Within ML-r²SCAN+rVV10, CaRhGa in #129 is found to have an interband ε2 (0.5 eV) of 25.9.